These calculated values have been blurred a little, so none is exact

Formula & Case & Functional & Binding energy (positive if they attract) (Fermi level at mid-gap) [eV] \\
\hline
hexagonal gallium(III) nitride & pair made of an Al substitutional on Ga and Be in an interstitial position & approximate hybrid DFT (HSE06) & 0 \\